crystal & symmetry & theory & vacuum work function [eV] \\
\hline
Al5HoRu (113) & No. 123 & ML-r2SCAN & 4.10 \\
Ac2SeTh (10-17) & No. 166 & ML-r²SCAN+rVV10 & 2.84 \\